Estimated by a model fitted to DFT

Crystal & Space group & Case & Method & Remark & Result \\
\hline
LiTaO3 & R3c & interstitial Se atom with charge +4, rhombohedral & ML-r2SCAN & - & rate-limiting migration barrier 2.39 eV \\
HfO2 & Pca21 & +3 state of Fe on interstitial sites, polar orthorhombic & surrogate r2SCAN & - & migration enthalpy 2.71 eV \\
2H-WS2 & P63/mmc & vacancy of S next to interstitial vanadium (V, which isn't a vacancy) & ML-estimated DFT-HSE06 & - & association energy for (V$_{S}$–vanadium$_{i}$)[+] formed from V$_{S}$[0] + vanadium$_{i}$[+] (positive if bound) 1.79 eV \\
diamond-cubic Ge & Fd-3m & complex of interstitial Li and a Li interstitial & surrogate HSE06 & - & energy gain upon Li_i(+1) + Li_i(+1) + 2 e⁻ → Li_i–Li_i(0) 0 eV \\
MgO & Fm-3m & Sr_Mg-Cu_i pair & ML-HSE06 & shallow levels aren't counted & energy of the +1/-1 transition above the valence band top 5.7 eV \\
4H-SiC & - & one P atom in place of a host C atom as a nearest neighbour of an interstitial Cu atom & ML-estimated HSE06 & shallow levels aren't counted & transition level for +2/0 relative to the VBM 2.13 eV \\
zinc-blende InP & - & Se on the P sublattice and Y substituting for In on neighbouring sites & estimated HSE06 & - & neutral-state association energy 0.08 eV \\
w-AlN & - & Cl occupying one N site next to a single B atom replacing Al & surrogate HSE06 & - & binding energy of the pair in charge state -1 1.59 eV \\
θ-Al2O3 & - & complex of substitutional calcium on the aluminum sublattice and a Ni_i interstitial & surrogate HSE06 & shallow levels aren't counted & ε(0/-1) − E_V 4.21 eV \\
HfZrO4 & Pc & Na_Hf-P_Zr pair, an ordered alloy & ML-HSE06 & - & binding energy (positive if they attract) (Na_Hf(-1) + P_Zr(+1) → Na_Hf–P_Zr(0)) 1.24 eV \\
A-type La2O3 & - & Zr_La-Mn_i pair & surrogate HSE06 & - & binding energy associated with Zr_La(+1) + Mn_i(-1) → Zr_La–Mn_i(0) 0.83 eV \\
bulk 2H-MoS2 & - & complex of Re in place of one Mo atom and Zn at a Mo site & ML-estimated HSE06 & - & association energy for Re_Mo(+1) + Zn_Mo(-2) → Re_Mo–Zn_Mo(-1) 0.94 eV \\